Machine-learning estimates, not calculations

estimated HSE06 run on ZrO2 (P42/nmc), Hf migration by the interstitial mechanism, tetragonal, charge +2 finished: migration barrier = 2.14 eV
estimated r2SCAN run on SiC (P63mc), In migration by the interstitial mechanism, 4H, charge +1 finished: migration barrier = 2.23 eV
ML-r2SCAN run on Si, migration of the Ni interstitial, q=+1 finished: migration barrier = 0.18 eV
ML-estimated HSE06 run on BN (P63/mmc), Au migration by the interstitial mechanism, hexagonal, charge 0 finished: migration barrier = 0.2 eV
ML-predicted r2SCAN run on CaF2 (Fm-3m), S migration by the interstitial mechanism, fluorite-type, charge 0 finished: migration barrier = 0.62 eV
estimated HSE06 run on HfO2 (P21/c), Mn migration by the interstitial mechanism, monoclinic, charge +1 finished: migration barrier = 3.09 eV
estimated r2SCAN run on Al2O3 (R-3c), migration of the S interstitial, corundum, q=0 finished: migration barrier = 1.53 eV